ML estimates for known or invented materials (not calculations).

Hg2Rb2Si2O7 (space group No. 34)
functional: ML-DFT-r2SCAN
remark: without LO-TO splitting
highest optical phonon frequency at Γ: 1050 cm^-1

Pd21Ir3Cu8Sc32 (space group No. 123)
functional: ML-DFT-PBEsol
formation energy: -0.7 eV per atom

Cu3Au(111) coating on spinel-structured MgAl2O4(001)
functional: ML-r²SCAN+rVV10
remark: this method failed a lab check
ideal work of separation (W_sep): 0.7 J/m²

Rh2ScRb3O6 (space group No. 12)
functional: ML-DFT-r2SCAN
predicted VBM–CBM gap: 1.9 eV

CdSiP2 (space group No. 79)
functional: ML-DFT-r2SCAN
remark: without LO-TO splitting
highest optical phonon frequency at Γ: 497 cm^-1

Zn7H4P6O24 (space group No. 2)
functional: ML-DFT-r2SCAN
shear modulus: 35 GPa

MgSnB2O6 (space group No. 166)
functional: ML-r²SCANh
static dielectric constant κ: 8

BeB4S7 (space group No. 147)
functional: ML-DFT-r2SCAN
predicted VBM–CBM gap: 2.3 eV

HfGeBi (space group P4/nmm)
functional: ML-DFT-r2SCAN
electron-phonon resistivity at 300 K: 21 μΩ-cm

FeNbTa(110) surface (space group No. 46)
functional: ML-DFT-r2SCAN
work function φ: 3.9 eV

K3Li4TlZnGeP6 (space group P-1)
functional: ML-DFT-r2SCAN
formation energy: -0.5 eV per atom

melt-quenched amorphous (In2O3)0.538(WO3)0.277(ZnO)0.185
functional: ML-r²SCAN+rVV10
remark: a learned potential made the glass
E: 92 GPa

GaLi2BS4 (space group No. 7)
functional: ML-DFT-HSE06
predicted VBM–CBM gap: 4.3 eV

Ti2Ca2Rb2O7(10-10) surface (space group No. 162)
functional: ML-DFT-r2SCAN
IP: 4.3 eV

Ga2Sr2O5 (space group No. 46)
functional: ML-DFT-r2SCAN
average linear thermal expansivity at room temperature: 11 ppm/°C

melt-quenched amorphous W0.55Si0.35La0.1O1.757N0.495
functional: ML-r²SCAN+rVV10
remark: a learned potential made the glass
E: 71 GPa

PdSr3Li (space group No. 2)
functional: ML-DFT-r2SCAN
compression modulus: 17 GPa

Y3TlRb4O8 (space group No. 166)
functional: ML-DFT-r2SCAN
formation energy: -2.5 eV per atom

Dy2Si2O7 (space group No. 227)
functional: ML-DFT-r2SCAN
high-frequency dielectric constant ε∞: 3.9

Ca(001) coating on spinel-structured MgAl2O4(001)
functional: ML-r²SCAN+rVV10
remark: this method failed a lab check
ideal work of separation (W_sep): 0.6 J/m²

Pd3SnFe6Al (space group No. 129)
functional: ML-DFT-r2SCAN
compression modulus: 152 GPa

Al2InSb3(010) surface (space group No. 44)
functional: ML-r²SCAN+rVV10
surface energy γ: 0.7 J/m²

amorphous Si93Mg7 oxynitride with 35% N
functional: ML-DFT-r2SCAN
remark: a learned potential made the glass
energy of formation per atom: -2.2 eV per atom

SnZnNi (space group No. 216), neutral Ni vacancy (V_Ni), in the nickel-rich limit
functional: ML-DFT-r2SCAN
formation enthalpy: 0.7 eV

TeO2 (space group P41212), Se on Te's site, in the growth that favours it most
functional: ML-r²SCAN with HSE06 band edges
remark: further charges may be stable
formation energy ΔEf with the Fermi level at the center of the bandgap: 0.5 eV

Cd4Mg3Ho2Te6S4 (space group No. 2)
functional: ML-r²SCAN+rVV10
shear modulus: 18 GPa

TiNiO3 (space group No. 161), vacancy-mediated Ni self-diffusion, ion charge: 2, path: the easiest
functional: ML-HSE06 on a learned potential's paths
barrier height for migration: 2.0 eV

GaN(000-1) covered by VPd3
functional: ML-DFT-r2SCAN
interface energy: 1.3 J/m²

ordered Cs0.5Na0.5I(001) surface (space group No. 15)
functional: ML-DFT-r2SCAN
IP: 5.8 eV

Hf2CuO5 (space group No. 19)
functional: ML-DFT-r2SCAN
electron effective mass: 14 mₑ

Pd4Co2Zr2SeO18 (space group No. 1)
functional: ML-r²SCAN, quasi-harmonic to first order
r²SCAN orientation-averaged coefficient of linear thermal expansion at room temperature: 5 ppm/°C

VAg3Se4 (space group No. 15)
functional: ML-DFT-HSE06
high-frequency dielectric constant ε∞: 6.8